Calculated results with some random noise added

Scandium at a hafnium site beside lutetium at a hafnium site in m-HfO2 was studied in approximate HSE06 (remark: the host may rearrange around Lu_Hf–Sc_Hf(+1); the host may rearrange around Sc_Hf(+1)), where its binding energy for Lu_Hf(0) + Sc_Hf(+1) → Lu_Hf–Sc_Hf(+1) equals 1.05 eV.
Within approximate HSE06, the Al_Hf-V_O pair in HfZrO4 (Pc) (an ordered alloy) is found to have a binding energy (positive if they attract) (Al_Hf(0) + v_O(+2) → Al_Hf–v_O(+2)) of 0.68 eV.
Within approximate HSE06, the Ga vacancy and substitutional Mg on the Ga site on neighbouring sites in wurtzite GaN (P63mc) (remark: Mg_Ga–v_Ga can rearrange into a lower defect) is found to have a stabilization energy of the pair in Mg_Ga(-1) + v_Ga(-2) → Mg_Ga–v_Ga(-3) of -0.42 eV.
Within approximate HSE06, the Hf_Al-Y_Al complex in 2H-AlN is found to have a binding energy (positive if they attract) (Fermi level at the conduction band's bottom) of 0.69 eV.